Estimated by a model fitted to DFT

At the estimated HSE06 level, the Lu_Hf-V_Hf complex in polar orthorhombic HfO2 (space group Pca21) (remark: shallow levels aren't counted) shows an energy of the -1/-2 transition above the valence band top of 1.87 eV. At the surrogate HSE06 level, tellurium at a silicon site beside carbon replacing a silicon atom in 4H-SiC shows a binding energy (positive if they attract) (between neutral defects) of 0.68 eV. According to ML-predicted HSE06, the Y_Zr substitutional defect directly beside a single Be atom replacing Zr in m-ZrO2 (remark: shallow levels aren't counted) has a ε(0/-1) − E_V of 1.02 eV. According to surrogate HSE06, a complex of a Ge_Al substitution and an extra, interstitial Be atom in α-Al2O3 has a complex binding energy for total charge -1 of 1.41 eV.